Output of a DFT surrogate for possibly hypothetical materials (not first-principles results):

glassy Hf0.83Zr0.09Ti0.08O2
functional: ML-DFT (r2SCAN)
remark: a learned potential made the glass
static k value: 20.2

Hf2Sb3Te (Cm, monoclinic)
functional: ML-r2SCAN+rVV10
formation energy: -0.58 eV per atom

Fm-3m ThN(111) on top of Ia-3d Y3Al5O12(110)
functional: ML-r2SCAN+rVV10 with HSE06 band edges
remark: this method failed a lab check
electron Schottky barrier: 1.32 eV

Nb5Sn2Ge (I4/mcm, tetragonal), (100) surface plane
functional: ML-DFT (r2SCAN)
vacuum work function: 4.08 eV

glassy Al0.6La0.4O1.5
functional: ML-DFT (r2SCAN)
remark: a learned potential made the glass
static k value: 15.3

Ti5VRh6 (Immm, orthorhombic)
functional: ML-DFT (r2SCAN)
elastic shear modulus: 81 GPa

F-43m ScNiSb(110)/Pm-3m CsPbCl3(110) interface
functional: ML-r2SCAN+rVV10
remark: this method failed a lab check
ideal work of separation (W_sep): 1.00 J/m²

DyY2Ni5B5PtN (P1, triclinic)
functional: ML-DFT (r2SCAN)
electron-phonon resistivity at 300 K: 59 uOhm cm

La4Hf7NiAs8 (R-3m, rhombohedral)
functional: ML-DFT (r2SCAN)
average linear thermal expansion coefficient at 300 K: 8.9 10⁻⁶/K

Y5Mg3 (P6_3/mcm, hexagonal), (0001) surface plane
functional: ML-DFT (r2SCAN)
vacuum work function: 3.05 eV

PtSbPo (P2_13, cubic), (100) surface plane
functional: ML-DFT (PBEsol)
surface energy γ: 0.54 J/m²

film of Ta3Sb on a-Al2O3
functional: ML-DFT (r2SCAN)
remark: a learned potential made the glass
unrelaxed work of separation: 0.72 J/m²